Pd7Cu4Zn [P-3m1] was studied in ML-r²SCAN, where its intensity reflection coefficient at 450 nm equals 55.7 %. Within ML-r²SCAN, orthorhombic Zn4LaCa [Immm, no. 71] is found to have an intensity reflection coefficient at 450 nm of 55.3 %. Within ML-r²SCAN, orthorhombic AuNi6Sc12 [C222, no. 21] is found to have an intensity reflection coefficient at 450 nm of 50.4 %. monoclinic Au9Pd3GaCrMg2 [C2, no. 5] was studied in ML-r²SCAN, where its intensity reflection coefficient at 450 nm equals 55.0 %. Within ML-r²SCAN, monoclinic In3Pt2Y2 [C2/m, no. 12] is found to have an intensity reflection coefficient at 450 nm of 47.3 %. Within ML-r2SCAN+rVV10, monoclinic SnPdSr2 [P21/m, no. 11] is found to have an intensity reflection coefficient at 450 nm of 36.4 %. orthorhombic Zn4Au2Pd2Y3 [Immm, no. 71] was studied in ML-r²SCAN, where its intensity reflection coefficient at 450 nm equals 51.2 %. Within ML-r²SCAN, tetragonal Rh2In2SrB [P4/mmm, no. 123] is found to have an intensity reflection coefficient at 450 nm of 43.7 %. Within ML-r²SCAN, YZn2Ge2 [Cmcm] is found to have an intensity reflection coefficient at 450 nm of 58.6 %. cubic Ni2AgSe4 [Fd-3m, no. 227] was studied in ML-r²SCAN, where its intensity reflection coefficient at 450 nm equals 43.6 %. orthorhombic Ta3Gd6Si2Ge2S9 [Pmmm, no. 47] was studied in ML-r²SCAN, where its intensity reflection coefficient at 450 nm equals 35.4 %. orthorhombic IrZr [Pnma, no. 62] was studied in ML-r²SCAN, where its intensity reflection coefficient at 450 nm equals 50.2 %. Ca5Mg2AlIn4 [Cmmm] was studied in ML-r²SCAN, where its intensity reflection coefficient at 450 nm equals 59.6 %. hexagonal SnAgLa [P63mc, no. 186] was studied in ML-r²SCAN, where its intensity reflection coefficient at 450 nm equals 44.4 %. Zr6GeP7Os8 [Cm] was studied in ML-r²SCAN, where its intensity reflection coefficient at 450 nm equals 48.9 %. Within ML-r2SCAN+rVV10, Au3Tl3P2 [R-3m] is found to have an intensity reflection coefficient at 450 nm of 51.8 %.